Surrogate-model predictions

Q: What does ML-estimated r²SCAN+rVV10 give for a film of praseodymium hexaboride (111) on ErMg(111)?
A: The work of separation is 2.34 J/m².

Q: What does ML-estimated r²SCAN+rVV10 give for a film of lead sesquioxide (100) on ilmenite-type calcium stannate (10-14)?
A: The work of separation is 1.14 J/m².

Task: estimate the ML-estimated r²SCAN+rVV10 result for Fm-3m Co(100) on Fm-3m Ac(110).
Answer: work of separation 2.49 J/m²

Task: estimate the ML-estimated r²SCAN+rVV10 result for a film of Ti2AlN(0001) on Co2MnGe(111).
Answer: work of separation 5.25 J/m²

Q: What does ML-estimated r²SCAN+rVV10 give for P63/mmc Re(0001) on P63/mmc Zr3Al3C5(0001)?
A: The work of separation is 3.47 J/m².

Q: What does ML-estimated r²SCAN+rVV10 give for Im-3m Na(100) on Immm V3B4(112)?
A: The work of separation is 1.19 J/m².

Q: What does ML-estimated r²SCAN+rVV10 give for a film of niobium-germanium(111) on gold(111)?
A: The work of separation is 3.35 J/m².

Q: What does ML-estimated r²SCAN+rVV10 give for a film of indium phosphide (100) on silver cobalt oxide (10-10)?
A: The work of separation is 1.43 J/m².

Q: What does ML-estimated r²SCAN+rVV10 give for a film of tetragonal zirconia(100) on beryllium silicon nitride (010)?
A: The work of separation is 2.26 J/m².

Q: What does ML-estimated r²SCAN+rVV10 give for a film of ruthenium aluminide (100) on LaZn5(10-10)?
A: The work of separation is 4.33 J/m².

Q: What does ML-estimated r²SCAN+rVV10 give for a film of vanadium(110) on Zr5Al3C(10-10)?
A: The work of separation is 3.79 J/m².

Q: What does ML-estimated r²SCAN+rVV10 give for I-42d MgGeAs2(100) on C2/m Al2O3(100)?
A: The work of separation is 0.48 J/m².